Estimates, from a fitted model

For each compound: ML-estimated stiffness coefficient C44 [GPa]; ML-estimated tensile modulus [gigapascals]; ML-estimated atomic volume [Å³]; ML-estimated enthalpy of formation from the elements [eV/atom]
Mg₀.₈₄Mn₀.₁₆O, 130, 260, 9.7, -2.93
TiW₁.₆S₀.₄O₈, 32.8, 97, 15.5, -2.34
Sc12As21P2, 49.4, 138, 18.8, -0.93
Ti₀.₉₃Y₀.₀₇O₂, 74, 207, 11.0, -3.31
Li₄YF₇, 41.5, 89, 10.4, -3.63
Sb₂NiSn, 38.9, 103, 23, -0.24
Gd₀.₉₄Dy₀.₀₆, 22.3, 55, 33, -0.08
ZrTe0.8648Se0.0752, 79, 132, 24, -1.06
Mg0.58Fe0.42O, 99, 212, 9.7, -2.41
HgPd₀.₉Ag₀.₁ (P4/mmm, No. 123), 44.7, 94, 17.4, -0.27
SmSeF, 46.2, 117, 19.3, -3.14
Fe₀.₉₆₀₃Cd₀.₀₂₉₇O (Fm-3m, No. 225), 51, 136, 10.2, -1.42
Bi₃AsSe₃, 24.8, 48.2, 28, -0.27
KCl0.2Br0.8, 5.5, 20.0, 35, -2.08
K₀.₉Cs₀.₁Cl, 5.8, 22.2, 32, -2.27
Cs₂TlSbCl₆, 5.9, 20.3, 35, -1.54
KF₀.₅Br₀.₅, 8.7, 28.5, 27, -2.47
Cs6In3As5, 6.1, 21.5, 38, -0.56
Co0.81Mn0.19, 130, 210, 11.6, -0.07
BiY₃, 32.0, 78, 30, -0.60
InAsS4 (I-4), 19.3, 28.5, 25, -0.34
Ni₅₄Mg₂₃Al₂₃, 79, 151, 13.0, -0.40
Al₀.₇₆Ge₀.₀₄Co₆.₃₂Rh₀.₈₈, 129, 205, 11.9, -0.14
Mo₅Sb₃ (I4/mcm, No. 140), 73, 195, 18.2, -0.06